{"formula": "Zr2Nb2AlC2", "sg": "P-6m2", "case": "(10-12) surface", "xc": "ML-r²SCAN", "work function [eV]": 3.55}